Q: What does ML-r2SCAN give for a neutral Pt vacancy in La8Pd5Pt (I-4) (Pt-rich)?
A: The formation enthalpy is 3.05 eV.

Task: estimate the ML-r2SCAN result for a neutral scandium monovacancy (V_Sc) in Sc9Te2 (Cmc2_1) (Sc-rich growth conditions).
Answer: formation enthalpy 1.39 eV

Task: estimate the ML-r2SCAN result for a neutral N vacancy in Ca5Ta3N8 (R-3m) (N-rich).
Answer: formation enthalpy 3.28 eV

Task: estimate the ML-r2SCAN result for a neutral fluorine monovacancy (V_F) in Na5Y4Si4O16F (I-4) (F-rich growth conditions).
Answer: formation enthalpy 6.85 eV

Task: estimate the ML-r2SCAN result for a neutral gallium monovacancy (V_Ga) in Pd6Au3Ga (P2_1/m) (Ga-rich growth conditions).
Answer: formation enthalpy 2.61 eV

Task: estimate the ML-r2SCAN result for a neutral cobalt monovacancy (V_Co) in Fe2Co5Ga (Pbam) (Co-rich growth conditions).
Answer: formation enthalpy 1.42 eV

Task: estimate the ML-r2SCAN+rVV10 result for a neutral As vacancy in AsSiSe3 (R-3) (As-rich).
Answer: formation enthalpy 1.22 eV

Q: What does ML-r2SCAN give for a neutral nitrogen monovacancy (V_N) in Ti4WN4 (I4/m) (N-rich growth conditions)?
A: The formation enthalpy is 3.24 eV.

Task: estimate the ML-r2SCAN result for a neutral Au vacancy in Au3Zn (Pm-3m) (Au-rich).
Answer: formation enthalpy 0.33 eV

Task: estimate the ML-r2SCAN result for a neutral aluminum monovacancy (V_Al) in RbAu2Al4 (I4/mmm) (Al-rich growth conditions).
Answer: formation enthalpy 0.74 eV

Task: estimate the ML-r2SCAN result for a neutral barium monovacancy (V_Ba) in CaMgBaF6 (P-31c) (Ba-rich growth conditions).
Answer: formation enthalpy 14.83 eV

Q: What does ML-r2SCAN give for a neutral O vacancy in In5Ru2O12 (C2/m) (O-rich)?
A: The formation enthalpy is 2.95 eV.

Q: What does ML-r2SCAN give for a neutral zinc monovacancy (V_Zn) in Pd3Au12Zn (P4/mmm) (Zn-rich growth conditions)?
A: The formation enthalpy is 1.21 eV.

Q: What does ML-r2SCAN+rVV10 give for a neutral Ga vacancy in ScGaTe2Se (P21/m) (Ga-rich)?
A: The formation enthalpy is 2.35 eV.

Task: estimate the ML-r2SCAN result for a neutral rubidium monovacancy (V_Rb) in Rb2W3O9(SiO3) (P31c) (Rb-rich growth conditions).
Answer: formation enthalpy 5.55 eV

Task: estimate the ML-r2SCAN result for a neutral Fe vacancy in FeIn12 (Im-3) (Fe-rich).
Answer: formation enthalpy 0.19 eV